Within ML-r2SCAN, NiInSc$_{2}$As$_{2}$ in I2$_{1}$2$_{1}$2$_{1}$, orthorhombic is found to have a transport spin polarisation of 13 %.
Within ML-r2SCAN, IrNi$_{3}$Ba$_{2}$Sb$_{4}$ in P-4m2, tetragonal is found to have a transport spin polarisation of 13 %.
In$_{2}$Co$_{3}$Al$_{2}$ in C2/m, monoclinic was studied in ML-r2SCAN, where its transport spin polarisation equals 58 %.
GdTmAl2 in Cmcm was studied in ML-r2SCAN (remark: 4f moments left out), where its transport spin polarisation equals 3 %.
Within ML-r2SCAN, RhMnCrSi in F-43m, cubic is found to have a transport spin polarisation of 91 %.
Within ML-r2SCAN, InAu$_{4}$V$_{3}$ in P4/mmm, tetragonal is found to have a transport spin polarisation of 4 %.
Within ML-r2SCAN, RuSr$_{2}$GeN in P2$_{1}$/m, monoclinic is found to have a transport spin polarisation of 5 %.
Cu$_{17}$YCa in R3m, rhombohedral was studied in ML-r2SCAN, where its transport spin polarisation equals 6 %.